The following values are all machine-learning estimates of the named functional's results, rather than calculations or measurements. Some random noise has been added.

Property: solute segregation energy (energy with the dopant at its preferred interface site less that with it in the semiconductor); system: the B_Si substitutional defect placed at the Y2C-on-Si(001) interface (remark: an idealized interface); estimated r2SCAN value: -1.29 eV.
Turning to Cu at an interstitial site neighboring a substitutional O impurity in Ge, the estimated HSE06 binding energy of the complex (neutral pair from neutral constituents, positive means attraction) amounts to 2.0 eV.
Within the estimated r2SCAN+rVV10 approximation, the film-substrate work of separation (including relaxation, with the impurity remaining on the surface where it is more stable) for Ni(001) on fluorite-type CaF2(111) with boron at a dose of 5.6e14 cm^-2 where the two meet (remark: this method failed a lab check: a work of adhesion's change between two substrates) takes the value 0.68 J m-2.
This section concerns an interface holding 1.00 ML of nitrogen between AgMg(110) and Si-terminated 312 MAX-type Ti3SiC2(0001) (remark: this method has passed no lab check, and failed one on pairs that react), whose relaxed interfacial work of separation in estimated r2SCAN+rVV10 is about 1.1 J m-2.
For reference, the estimated HSE06 overall cluster binding energy (all species neutral, positive when more stable than the fully separated parts) for a single NSb3V defect in Si-I is about 7.06 eV.
The value we adopt for the estimated r2SCAN bulk-to-interface transfer energy (dopant energy at the best interface site minus that in the semiconductor) of substitutional sulfur on the Si site sitting between the a-Y0.8Sr0.2O1.4 film and the Si(001) surface (remark: an idealized interface; a learned potential made the glass) is -0.3 eV.
We consider calcium hexaboride-type LaB6(111) covered first with 2.5 atoms/nm² of boron and then with Mg(0001) (remark: this method has passed no lab check, and failed one on pairs that react), for which the estimated r2SCAN+rVV10 film-substrate work of separation (including relaxation, with the impurity remaining on the surface where it is more stable) is 1.6 J m-2.
